# Approximate values from a learned model for known or invented materials (not simulated directly)

When VCuKF₇ (C2/c) (calculated at 300 K) is calculated with ML-r²SCAN+U, the frequency at 50% cumulative lattice thermal conductivity is 61.7 1/cm.
We ran ML-r²SCAN+U on MnLiNaO₂ (C2/m) (calculated at 300 K) and found that its frequency at 50% cumulative lattice thermal conductivity is 73.4 1/cm.
When Bi₁₄Se₁₃S₈ (R-3) (calculated at 300 K) is calculated with ML-r²SCAN+rVV10, the frequency at 50% cumulative lattice thermal conductivity is 21.1 1/cm.
When NaRbO (C2/m) (at 300 K) is calculated with ML-r²SCAN+rVV10, the frequency at 50% cumulative lattice thermal conductivity is 55.4 1/cm.